orthorhombic BaMnSe3 (Pnma) | ML-r²SCAN shifted to the HSE06 gap | absorption threshold for vertical transitions at α = 1 μm⁻¹: 0.7 eV
orthorhombic C6H8MnN2O4S (Cmcm) | ML-r²SCAN+rVV10 shifted to the HSE06 gap | absorption threshold for vertical transitions at α = 1 μm⁻¹: 3.9 eV